Learned estimates of DFT results for known or invented materials (not simulated directly):

* a-SiO2/bismuth oxide/a-HfO2 heterostructure: ML-r2SCAN (remark: a learned potential made the glass; this method failed a lab check; the HfO2 is largely crystalline) threshold shift -0.719 V
* stack with a mixed oxide of beryllium (75%) and mercury (25%) between amorphous SiO2 and amorphous HfO2: ML-r2SCAN (remark: a learned potential made the glass; this method failed a lab check; the HfO2 is largely crystalline) threshold shift -0.323 V
* stack with a mixed oxide of cerium (50%) and molybdenum (50%) between amorphous SiO2 and amorphous HfO2: ML-r2SCAN (remark: a learned potential made the glass; this method failed a lab check; the HfO2 is largely crystalline) threshold shift -0.477 V
* stack with a mixed oxide of strontium (75%) and lanthanum (25%) between amorphous SiO2 and amorphous HfO2: ML-r2SCAN (remark: a learned potential made the glass; this method failed a lab check; the HfO2 is largely crystalline) threshold shift -1.059 V
* stack with a mixed oxide of technetium (75%) and indium (25%) between amorphous SiO2 and amorphous HfO2: ML-r2SCAN (remark: a learned potential made the glass; this method failed a lab check; the HfO2 is largely crystalline) threshold shift -0.183 V
* stack with a mixed oxide of cesium (75%) and phosphorus (25%) between amorphous SiO2 and amorphous HfO2: ML-r2SCAN (remark: a learned potential made the glass; this method failed a lab check; the HfO2 is largely crystalline) threshold shift -1.812 V
* stack with a mixed oxide of tantalum (75%) and strontium (25%) between amorphous SiO2 and amorphous HfO2: ML-r2SCAN (remark: a learned potential made the glass; this method failed a lab check; the HfO2 is largely crystalline) threshold shift -0.440 V
* stack with a mixed oxide of dysprosium (75%) and molybdenum (25%) between amorphous SiO2 and amorphous HfO2: ML-r2SCAN (remark: a learned potential made the glass; this method failed a lab check; the HfO2 is largely crystalline) threshold shift -0.290 V
* stack with a mixed oxide of titanium (75%) and zirconium (25%) between amorphous SiO2 and amorphous HfO2: ML-r2SCAN (remark: a learned potential made the glass; this method failed a lab check; the HfO2 is largely crystalline) threshold shift -0.066 V
* amorphous SiO2/HfO2 with an oxide layer of 75% Sn and 25% C: ML-r2SCAN (remark: a learned potential made the glass; this method failed a lab check; the HfO2 is largely crystalline) threshold shift -0.082 V
* stack with a mixed oxide of titanium (75%) and neodymium (25%) between amorphous SiO2 and amorphous HfO2: ML-r2SCAN (remark: a learned potential made the glass; this method failed a lab check; the HfO2 is largely crystalline) threshold shift -0.186 V
* stack with a mixed oxide of niobium (50%) and yttrium (50%) between amorphous SiO2 and amorphous HfO2: ML-r2SCAN (remark: a learned potential made the glass; this method failed a lab check; the HfO2 is largely crystalline) threshold shift -0.198 V